Estimated by a model fitted to DFT

At the ML-estimated HSE06 level, the Mg_Al-S_O pair in α-Al2O3 (remark: shallow levels aren't counted) shows a 0/-1 level relative to the VBM of 2.42 eV.
According to ML-estimated HSE06, substitutional Zn on the Al sublattice paired with a Cr interstitial in wurtzite AlN has an equilibrium binding energy at mid-gap of 1.01 eV.
At the ML-r2SCAN level, Mo in interstitial configuration carrying total charge 0 in monoclinic ZrO2 shows a kinetic barrier to long-range diffusion of 2.59 eV.
According to ML-estimated HSE06, K on the Hf sublattice in the first coordination shell of a single Fe interstitial in monoclinic HfO2 (remark: shallow levels aren't counted) has a E(+1/0) − E_VBM of 1.32 eV.
According to ML-predicted HSE06, the Cl_O-Na_i complex in β-Ga2O3 has a reaction energy gain for Cl_O(+1) + Na_i(+1) → Cl_O–Na_i(+2) of -0.34 eV.
At the surrogate r2SCAN level, As on interstitial sites [+3] in Cu2O [Pn-3m] (cuprite) shows an activation energy for migration of 0.96 eV.
At the surrogate HSE06 level, C on Ge's site next to Zn on Ge's site in germanium shows a binding energy with pair and constituents neutral of 0.4 eV.
According to estimated HSE06, a complex of an Al_La substitution and a Mg_La substitution in A-type La2O3 has a binding energy evaluated at the conduction band's bottom of -0.03 eV.